Rough figures, taken from calculations and perturbed at random.

Applied to the 2D heterostructure LaOBr/arsenene (remark: this method failed a lab check: barrier for holes), approximate r²SCAN+rVV10 with HSE06 band edges gives the ΔEv (arsenene relative to LaOBr) as about 2.2 eV.
Checked the approximate r²SCAN+rVV10 with HSE06 band edges ΔEv (SnS relative to Bi2Te2Se) for Bi2Te2Se on SnS (remark: this method failed a lab check: barrier for holes) and got 0.56 eV.
For the ΔEv (WSi2N4 relative to LaOCl) of the 2D heterostructure LaOCl/WSi2N4 (remark: this method failed a lab check: barrier for holes), approximate r²SCAN+rVV10 with HSE06 band edges yields 2.94 eV.
Q: What is the approximate r²SCAN+rVV10 with HSE06 band edges ΔEv (ZrS2 relative to MoTeS) for the 2D heterostructure MoTeS/ZrS2 (remark: this method failed a lab check: barrier for holes)? A: -0.87 eV.
For the 2D heterostructure phosphorene/PbBi2Te4 (remark: this method failed a lab check: barrier for holes), approximate r²SCAN+rVV10 with HSE06 band edges gives the ΔEv (PbBi2Te4 relative to phosphorene) as about 0.1 eV.
At the approximate r²SCAN+rVV10 with HSE06 band edges level, the ΔEv (HfNCl relative to BiOI) for BiOI on HfNCl (remark: this method failed a lab check: barrier for holes) is -0.96 eV.
The approximate r²SCAN+rVV10 with HSE06 band edges ΔEv (BiClTe relative to antimonene) for the 2D heterostructure antimonene/BiClTe (remark: this method failed a lab check: barrier for holes) is about -0.96 eV.
The approximate r²SCAN+rVV10 with HSE06 band edges ΔEv (ZrSeS relative to PtS2) for the 2D heterostructure PtS2/ZrSeS (remark: this method failed a lab check: barrier for holes) is about 0.5 eV.
Here the ΔEv (HgI2 relative to MgAl2Se4) for the 2D heterostructure MgAl2Se4/HgI2 (remark: this method failed a lab check: barrier for holes) is given by approximate r²SCAN+rVV10 with HSE06 band edges as about -1.42 eV.
The ΔEv (WS2 relative to HfSSe) that approximate r²SCAN+rVV10 with HSE06 band edges assigns to the 2D heterostructure HfSSe/WS2 (remark: this method failed a lab check: barrier for holes) is about 0.49 eV.
The approximate r²SCAN+rVV10 with HSE06 band edges prediction for the ΔEv (BN relative to ScOBr) of the 2D heterostructure ScOBr/BN (remark: this method failed a lab check: barrier for holes) is 1.15 eV.
With the approximate r²SCAN+rVV10 with HSE06 band edges functional, the ΔEv (WTe2 relative to BiOCl) for the 2D heterostructure BiOCl/WTe2 (remark: unreliable, as it has next to no gap; this method failed a lab check: barrier for holes) works out to 3.38 eV.
Approximate r²SCAN+rVV10 with HSE06 band edges | the 2D heterostructure YOBr/In2Se3-oct (remark: this method failed a lab check: barrier for holes) | ΔEv (In2Se3-oct relative to YOBr) | about 1.10 eV
For the 2D heterostructure SnSe/MoSi2N4 (remark: this method failed a lab check: barrier for holes), we find the approximate r²SCAN+rVV10 with HSE06 band edges ΔEv (MoSi2N4 relative to SnSe) to be about -1.2 eV.
When the 2D heterostructure ZrSSe/MoSeS (remark: this method failed a lab check: barrier for holes) is treated with approximate r²SCAN+rVV10 with HSE06 band edges, the ΔEv (MoSeS relative to ZrSSe) is about 0.25 eV.
